These calculated values have been blurred a little, so none is exact

According to approximate hybrid DFT (HSE06), a Sc-for-Hf substitution complexed with a Zr-for-Hf substitution in o-hafnium oxide (Pca2<sub>1</sub>, No. 29) has a charge-state transition level (−/0) under the CBM of 5.28 eV.